These calculated values have been blurred a little, so none is exact

We ran approximate HSE06 on the Ge-on-Al substitution as a nearest neighbour of one Ca atom in place of a host Al atom in wurtzite AlN and found that its binding energy with the Fermi level at mid-gap is 0.31 eV. When a complex of fluorine replacing an oxygen atom and gallium substituting for aluminum in θ-Al2O3 is calculated with approximate HSE06, the binding energy (attraction positive) for F_O(+1) + Ga_Al(0) → F_O–Ga_Al(+1) is -0.32 eV. When the Mg_Ga-Si_Ga complex in ZB GaAs is calculated with approximate HSE06, the binding energy evaluated at the valence band's top is 0.18 eV. When the N_O-Zn_In complex in bixbyite In2O3 is calculated with approximate HSE06, the binding energy of the neutral pair is 1.47 eV. We ran approximate HSE06 on a nearest-neighbor pair of P substituting for Si and Al replacing a Si atom in 3C-SiC (remark: Al_Si(0) may not be converged) and found that its binding energy in the neutral charge state is 2.45 eV. We ran approximate HSE06 on a Sr_Zr substitution beside Ge substituting for Zr in m-ZrO2 (remark: the host may rearrange around Ge_Zr–Sr_Zr(+1); a lower state of Ge_Zr–Sr_Zr(+1) may be missing; the host may rearrange around Sr_Zr(0)) and found that its stabilization energy of the pair in Ge_Zr(+1) + Sr_Zr(0) → Ge_Zr–Sr_Zr(+1) is 1.04 eV. When a P atom occupying a N site next to a N interstitial in wurtzite GaN [P63mc] is calculated with approximate HSE06 (remark: P_N–N_i(+3) has rearranged away from the named sites), the pair binding energy (P_N(+1) + N_i(+2) → P_N–N_i(+3)) is 3 eV. When the nearest-neighbour pair of one Nb atom in place of a host Ti atom and the O monovacancy in rutile TiO2 is calculated with approximate HSE06 (remark: sensitive to the host's soft mode), the Fermi-level-dependent binding energy at the host's own trapped electron's level is 0.03 eV.